## CoHf2Re3 (C2/m)
ML-r²SCAN results
predicted band gap: 0.0 eV